| crystal | symmetry | case | theory | remark | result |
|---|---|---|---|---|---|
| Ca2ZnMnO5 | Ima2 | Ca and Mn on each other's sites, charge: 0 | ML-r2SCAN meta-GGA | - | energy to exchange two nearby atoms 3.04 eV |
| Ti2CCl2–1L MoSi2N4 interface | - | - | ML-r2SCAN+rVV10 | - | unrelaxed work of separation 0.29 J/m² |
| NiTi3O8 | Cmmm, orthorhombic | - | ML-r2SCAN meta-GGA | - | static permittivity 90 |
| Cu3Au(111)/La2SiO5(100) (X1 oxyorthosilicate type) | - | - | ML-r2SCAN+rVV10 with HSE06 band edges | - | electron barrier 3.01 eV |
| Na2MnS2 | Ibam, orthorhombic | (130) face | ML-r2SCAN meta-GGA | - | surface energy 0.42 J/m² |
| Ru(0001)/ThO2(111) (fluorite type) | - | - | ML-r2SCAN+rVV10 | this method failed a lab check | work of separation 1.38 J/m² |
| cubic V3Sb(100) contact on hexagonal AlN(10-10) | - | - | ML-r2SCAN+rVV10 with HSE06 band edges | this method failed a lab check | electron barrier 2.40 eV |
| NbGa3 on Ge(111) | - | - | ML-r2SCAN with HSE06 band edges | this method failed a lab check | electron barrier 0.64 eV |